Values estimated by a neural network for real and hypothetical materials.

At the ML-RPBE level, the (1 1 0) surface of chalcopyrite magnesium germanium arsenide shows a H adsorption energy (RPBE) of 0.15 eV.
According to an ML model of the study of adsorption in HSE06+D4 (starting from r2SCAN's structures), the (11-21) surface of TbIrPb [P-62m, hexagonal] has an O* adsorption energy ΔE_ads (hybrid DFT, HSE06+D4) of -1.03 eV.
According to ML-r2SCAN, the (1 0 1) surface of Y3FeAg [P2_1/m, monoclinic] has a r2SCAN-calculated adsorption energy E_ads for H2O of -0.99 eV.
At the ML-r2SCAN level, the (1 0 -2) surface of BiAs3S6 [P2_1/m, monoclinic] shows an E_ads(H) from r2SCAN of 0.59 eV.
At the ML-RPBE level, the (1 0 0) surface of Sn5Se8 [C2/m, monoclinic] shows an O adsorption energy (RPBE) of 1.58 eV.
According to ML-r2SCAN, the (0001) surface of Sc2Co3Al [R-3m] has an E_ads(H) from r2SCAN of -0.77 eV.
According to ML-r2SCAN, the (0 0 1) surface of Ti8N5 [P-4m2, tetragonal] has an E_ads(N) from r2SCAN of -3.66 eV.
According to ML-RPBE, the (1 0 1) surface of Na2SiTe3 [P-1, triclinic] has a S adsorption energy (RPBE) of 0.31 eV.
According to ML-RPBE, the (0001) surface of Cs2PdZn2 [P3m1, trigonal] has a H adsorption energy (RPBE) of -0.05 eV.
At the ML-RPBE level, the (0 2 3) surface of PdGeAs2 [Pbcn, orthorhombic] shows a *CO adsorption energy ΔE from RPBE of -0.36 eV.
At the ML model of the study of adsorption in HSE06 (starting from r2SCAN's structures) level, the (100) surface of Ba2MnSn2O8 [C2/m] shows a CO adsorption energy (HSE06) of -0.40 eV.
According to an ML model of the study of adsorption in HSE06+D4 (starting from r2SCAN's structures), the (001) surface of ScZrPtZn [Pmmm] has a H* adsorption energy ΔE_ads (hybrid DFT, HSE06+D4) of -0.92 eV.
At the ML model of the study of adsorption in HSE06 (starting from r2SCAN's structures) level, the (1 1 0) surface of nitrogen [Fm-3m, cubic] shows a HSE06 adsorption energy of H of 1.17 eV.
According to ML-BEEF-vdW, on RPBE's structures, the (1 1 0) surface of Y2IrCu [Fm-3m, cubic] has a BEEF-vdW hydrogen adsorption energy E_ads of -0.67 eV.
According to an ML model of the study of adsorption in HSE06+D4 (starting from r2SCAN+rVV10's structures), the (0 1 0) surface of KLaCdTe3 [Cmcm, orthorhombic] has an energy of adsorption of CO from the D4-corrected HSE06 hybrid functional of -0.26 eV.
According to ML-r2SCAN, the (1 1 0) surface of Sc2CoGa2 [C2/m, monoclinic] has a r2SCAN-calculated adsorption energy E_ads for OH of -2.10 eV.